Surrogate-model predictions

## InGaZnO4 [P2/m], Si on Ga's site next to interstitial O, an ordered alloy
ML-predicted DFT-HSE06 results
binding energy (positive if they attract) (Fermi level at the conduction band's bottom): 0.98 eV

## cubic Y2O3 [Ia-3, cubic], N substituting for O next to Cl at an interstitial site
estimated DFT-HSE06 results
binding energy (positive if they attract) (N_O(+4) + Cl_i(+1) → N_O–Cl_i(+5)): -0.05 eV

## monoclinic HfO2, S substituting for O next to Co at an interstitial site
surrogate DFT-HSE06 results
binding energy (positive if they attract) (between neutral defects): 0.44 eV

## β-Si3N4 [P63/m], As on N's site next to a vacancy of Si
surrogate DFT-HSE06 results
binding energy (positive if they attract) (As_N(0) + v_Si(-4) → As_N–v_Si(-4)): 1.88 eV